Machine-learning estimates, not calculations

| Crystal | Theory | Remark | Result |
|---|---|---|---|
| Au(001)/YTaO₄(1̄11) (M′-fergusonite structure) interface | surrogate r2SCAN+rVV10 | this method failed a lab check: a work of adhesion's change between two substrates | work of separation (WoS) 0.69 J/m² |
| InSe(0001) (P6₃/mmc) on a MoSe₂(0001) substrate | surrogate r2SCAN+rVV10 | - | work of interfacial separation 0.27 J/m² |
| CoB(110) on a Cr₅B₃(112) substrate | surrogate r2SCAN+rVV10 | - | work of interfacial separation 5.75 J/m² |
| CuInO₂(011̄2) on a V₂O₅(001) substrate | surrogate r2SCAN+rVV10 | - | work of interfacial separation 0.53 J/m² |
| ZrAl₃(001) on a NbSb₂(001) substrate | surrogate r2SCAN+rVV10 | - | work of interfacial separation 2.7 J/m² |
| LaBr₃(112̄0) on a BAsO₄(100) substrate | surrogate r2SCAN+rVV10 | - | work of interfacial separation 0.2 J/m² |
| Nb₅Te₄(100) on a ZrSi(010) substrate | surrogate r2SCAN+rVV10 | - | work of interfacial separation 0.89 J/m² |
| Pm-3n Mo3Si(100) on Pm-3m LiTl(100) | surrogate r2SCAN+rVV10 | - | work of interfacial separation 2.42 J/m² |
| Pd(111) on a Bi₂Ru₂O₇(110) substrate | surrogate r2SCAN+rVV10 | - | work of interfacial separation 2.05 J/m² |
| Ti₅Al₂C₃(0001) on a BaMg₂Bi₂(0001) substrate | surrogate r2SCAN+rVV10 | this method failed a lab check: work of separation | work of interfacial separation 2.12 J/m² |
| NiAl(110)/RuO₂(100) (rutile structure) interface | surrogate r2SCAN+rVV10 | this method has passed no lab check, and failed one on pairs that react | work of separation (WoS) 2.86 J/m² |
| RbSmS₂(0001) on a BaAgSb(0001) substrate | surrogate r2SCAN+rVV10 | - | work of interfacial separation 0.87 J/m² |
| NbFeSb(110) on a CuGaS₂(110) substrate | surrogate r2SCAN+rVV10 | - | work of interfacial separation 1.45 J/m² |
| Pm-3m ScPd3(111) on P63/mmc Co(0001) | surrogate r2SCAN+rVV10 | - | work of interfacial separation 3.33 J/m² |
| rhombohedral BaTiO₃(112̄0) on a BaZrO₃(100) substrate | surrogate r2SCAN+rVV10 | - | work of interfacial separation 1.29 J/m² |
| Pt₂Si₃(101̄0) on an YP(100) substrate | surrogate r2SCAN+rVV10 | - | work of interfacial separation 1.42 J/m² |